Estimates, from a fitted model

# ML-estimated energy gap [electron volts]; ML-estimated nanoindentation hardness [GPa]; ML-estimated polycrystalline bulk modulus [GPa]
GeS₀.₆₅O₀.₃₅ is 1.81, 1.93, 31
Rb4Sn(HgI4)3 is 1.64, 0.57, 12
Sn₀.₁₈SePb₀.₈₂ is 0.05, 0.53, 52
Cs₂Se is 3.26, 0.401, 14
SiN₀.₀₃C₀.₉₇ is 2.66, 28.0, 210
Al₀.₈₅Ga₀.₁₅Sb₀.₂₇As₀.₇₃ is 1.71, 5.2, 70
ZnCd₂.₇₅Ba₀.₂₅S₂Cl₄ is 3.32, 1.04, 33
KB5H1.85Rb0.15O9 is 5.90, 4.58, 29
BiFeGd₂O₆ (P2₁/c) is 2.07, 6.7, 150
NaSSeSm is 3.12, 2.00, 43
La₁.₉₇Nd₀.₀₃Ga₀.₃₃SbSe₅ is 1.16, 2.17, 52
Ag₁.₉₆Na₀.₀₄O is 1.72, 1.27, 74
AlHg2AsCl4 is 2.77, 0.78, 16
GaH₅Sr (P2₁/c) is 4.18, 2.59, 26
Ca₀.₉₆Hg₀.₀₄Cl₂ is 6.78, 0.69, 26
Ge₀.₄Si₀.₆Sb is 0.70, 2.33, 39
Zn0.6Fe0.4S is 2.08, 2.42, 66
Ba₃Sn₀.₈₅Bi₂.₁₅Se₈ is 0.79, 1.31, 39
TlBiSeS₀.₇₅O₀.₂₅ is 0.40, 0.68, 40
Mg₀.₇₅Hg₀.₂₅SeS₂ is 2.07, 1.75, 32
AuS₃SnTl is 1.74, 0.89, 25
CCo₄O₁₁Tm₃ is 2.59, 7.4, 150
Bi₀.₄₆Sb₁.₅₄Se₂.₆S₀.₄ (Pnma) is 1.01, 0.84, 33
Cs₃Sb₀.₉₂Bi₁.₀₈Cl₉ is 2.82, 0.69, 15